Neural-network predictions for real and hypothetical materials.

ML-RPBE run on La2Ga3Al2(110) in Cmcm finished: ΔE_N (RPBE) = -0.85 eV
ML-r²SCAN run on SmPd2Zn2(103) in I4/mmm finished: r²SCAN adsorption energy of H2O = -0.76 eV
an ML model of the study of adsorption in HSE06 (starting from r2SCAN's structures) run on CdGaAsTe(11-20) in R3m finished: energy of hydrogen adsorption with the Heyd–Scuseria–Ernzerhof (HSE06) functional = 0.45 eV
ML-RPBE run on HfNb3C4(100) in Pm-3m finished: CO adsorption energy using the revised PBE functional of Hammer, Hansen and Nørskov = -0.69 eV